Estimated by a model fitted to DFT

PdAs<sub>2</sub>(111)/TiAl(101) interface | ML-predicted r2SCAN+rVV10 | ideal work of separation (W<sub>sep</sub>) 2.86 J/m2
Mo(110)/AgInO<sub>2</sub>(01-12) interface | ML-predicted r2SCAN+rVV10 (remark: this method failed a lab check: work of separation) | ideal work of separation (W<sub>sep</sub>) 2.37 J/m2